Machine-learning estimates:

Task: estimate the ML-r²SCAN with HSE06 band edges result for Zn on Te's site in MgZnTeO (space group P63mc) (remark: further charges may be stable).
Answer: (+1/0) donor level above the valence band 0.97 eV

Q: What does an ML model of a dielectric-dependent hybrid + SOC give for the β-Al0.75Ga1.25O3/β-Al0.75In0.25GaO3 heterojunction (substrate: β-Ga2O3(010)) (remark: this method failed a lab check)?
A: The valence-band offset (first layer minus the second layer) is 0.00 eV.

Q: What does ML-DFT (r2SCAN) give for a dilute Al solute in Si (space group I41/amd)?
A: The enthalpy of dissolution of the solute from its elemental form is 0.56 eV.

Task: estimate the ML-DFT (r2SCAN) result for La8CoPd2 (space group C2/m, monoclinic).
Answer: plasma frequency 2.20 eV